# Machine-learning estimates for materials that may not exist (not first-principles results)

Calculations on a Si0.375Ge0.5Sn0.125/Si1−xGex (x = 0.25) heterostructure, (110) orientation, at the in-plane lattice constant of Si with ML-HSE06 + spin-orbit coupling (remark: this method failed a lab check) yield a valence band offset of Si0.375Ge0.5Sn0.125 with respect to Si0.75Ge0.25 of 0.7 eV.

Calculations on a neutral vacant tin site (VSn) in KHgSn (space group #12) (in the tin-rich limit) with ML-r2SCAN yield a formation energy of 1.0 eV.

Calculations on HfPt3 on a H-terminated diamond(001) substrate with ML-r²SCAN with HSE06 band edges (remark: this method failed a lab check) yield an n-type SBH of 4.9 eV.

Calculations on glassy gallium tin germanium oxide (Ga0.47Sn0.41Ge0.12O1.765) with ML-r²SCAN+rVV10 (remark: a learned potential made the glass) yield a Young's modulus of 121 GPa.

With ML-HSE06, we obtain for CuNb3Se8 (space group Pm) an estimated energy band gap of 0.0 eV.

Calculations on BeCd2HgTe4 (space group #1) with ML-r²SCAN and r²SCAN+rVV10 yield a static k value of 12.

With ML-r2SCAN, we obtain for Sr3Mn2Ni4P6 (space group #71) a heat of formation of -0.9 eV atom⁻¹.

With ML-r²SCAN+rVV10, we obtain for B10H5FCl2N2 (space group P21) a CBM effective mass of 4 mₑ.

With ML-r²SCAN with hybrid band edges, we obtain for amorphous Hf0.6Sc0.4O1.54N0.17 on 4H-SiC (remark: a learned potential made the glass; this method failed a lab check) an electron barrier height of 0.5 eV.

Calculations on glassy S-Sb-Ge (33 at.% Sb and 27 at.% Ge, balance S) with ML-r²SCAN+rVV10 (remark: a learned potential made the glass) yield a per-atom formation energy of -0.1 eV atom⁻¹.

With ML-r²SCAN+rVV10, we obtain for a neutral vacant tellurium site (VTe) in NaLi5BeTe4 (space group #15) (in the tellurium-rich limit) a formation energy of 4.0 eV.

Calculations on scandium diboride on an indium arsenide (001) substrate with ML-r²SCAN with HSE06 band edges (remark: this method failed a lab check) yield an n-type SBH of -0.4 eV.

Calculations on Ti9Co3SiTc3Mo2 (space group #107) with ML-r2SCAN yield a ħω_p of 3.1 eV.

Calculations on Rh2P on ZnSe(001) with ML-r²SCAN with HSE06 band edges (remark: this method failed a lab check) yield an n-type SBH of 1.3 eV.

Calculations on CaBiZnVO6 (space group #62) with ML-r2SCAN yield a heat of formation of -2.3 eV atom⁻¹.

With ML-r2SCAN, we obtain for Co3Hf2N6 (space group #139) an electron-phonon resistivity at 300 K of 47 μΩ cm.